compound	space group	theory	result
Nb4MnGaGe2	I4/mcm	ML-r²SCAN	G 96 GPa
Sc8Ta (101)	I4/mmm	ML-RPBE	DFT (RPBE) adsorption energy for N* -3.19 eV
Ba2GaNbO6	Fm-3m	ML-r²SCAN	electron effective mass m* 2.09 m0
Y2In3N5	Cmc2_1	ML-r²SCAN	electron effective mass m* 0.195 m0